At the ML-r²SCAN level, trigonal Be9Fe2Ru2 (No. 144) shows an unscreened plasma frequency of 2.36 eV.

According to ML-r²SCAN, tetragonal LaTiSi (No. 129) has an unscreened plasma frequency of 2.34 eV.

At the ML-HSE06 level, hexagonal NbIn4BAs3O17 (No. 176) shows an estimated band gap of 0.14 eV.

At the ML-HSE06 level, monoclinic K4Hf2MgCl14 (No. 11) shows an estimated band gap of 5.29 eV.

According to ML-r²SCAN, the (151) surface plane of orthorhombic CaMg2Cu (No. 63) has an E_surf of 0.80 J/m^2.

According to ML-DD-RSH-CAM with spin-orbit coupling, tetragonal NaZn2AlTe4 (No. 121) has an estimated band gap of 2.46 eV.

According to an ML model of the study of adsorption in HSE06+D4 (starting from r2SCAN+rVV10's structures), the (010) surface plane of orthorhombic SrAl4Se7 (No. 31) has a CO adsorption energy (HSE06+D4) of -0.55 eV.

At the ML-HSE06 on a learned potential's paths level, V_Be migration in cubic Be4TeS3 (No. 215) (ion charge: 2, path: the easiest) shows a diffusion barrier of 1.31 eV.

At the ML-r2SCAN+rVV10 with HSE06 band edges level, lithium metasilicate (100) (lithium metasilicate type) with a CuAu(101) overlayer shows a φBn of 3.85 eV.

According to ML-r2SCAN+rVV10 with HSE06 band edges, Cmc21 Zn2PN3(100) on Fm-3m SrF2(111) has a valence-band edge of Zn2PN3 above that of SrF2 of 4.31 eV.

At the ML-r2SCAN+rVV10 level, a-GeTeSe (atomic ratio Ge:Te:Se = 61:7:32) (remark: a learned potential made the glass) shows a volumetric mass density of 5.00 g/cm3.

According to ML-HSE06, F on Se's site in K2Se (Fm-3m) (remark: further charges may be stable) has an E(0/-) - E_VBM of 3.27 eV.

According to ML-r²SCAN, monoclinic Sc11Os2Pd4 (No. 6) has an unscreened plasma frequency of 1.53 eV.

At the ML-r2SCAN+rVV10 level, orthorhombic Sr2ScInSe5 (No. 36) shows a conduction-band effective mass of 0.45 m0.

At the ML-r²SCAN level, the (10-1) surface plane of monoclinic Sr7Ti5Mn4Bi14O7 (No. 6) shows an E_ads(H) from r2SCAN of -0.28 eV.

According to ML-r2SCAN+rVV10 with HSE06 band edges, P4/mmm FePd(100) on Pmc21 InGaN2(010) [wurtzite (10-10)] (remark: this method failed a lab check) has a φBn of 0.06 eV.

According to ML-r²SCAN, the Pd host with Li solute at T = 600 K has a Gibbs free energy of grain boundary segregation of -0.02 eV.

At the ML-r2SCAN+rVV10 level, FrMnP (P4/nmm) (temperature: 300) shows a κL (avg., isotopically pure, 300 K, r2SCAN-BTE) of 4.0 W/mK.

According to an ML model of the study of adsorption in HSE06 (starting from r2SCAN+rVV10's structures), the (103) surface plane of tetragonal BaZnBiAs (No. 139) has an E_ads(S) from HSE06 of -0.88 eV.

According to ML-r²SCAN, tetragonal SrMg2AuSn (No. 107) has a bulk elastic modulus of 50.6 GPa.

At the ML-r²SCAN level, tetragonal ScHfO2 (No. 123) shows an electron-phonon resistivity at 300 K of 26.8 μΩ-cm.

According to ML-r²SCAN, ZrVSi on diamond(001) has an energy per unit interface area of 3.47 J/m^2.

At the ML model of a learned potential level, amorphous Si80Al20 oxide shows a volumetric mass density of 2.25 g/cm3.

According to ML-HSE06+SOC, Al0.6875Ga0.3125P/AlAs0.75Sb0.25 on Al0.4375Ga0.5625As(001) (remark: this method failed a lab check) has a conduction-band edge of AlAs0.75Sb0.25 above that of Al0.6875Ga0.3125P of 0.25 eV.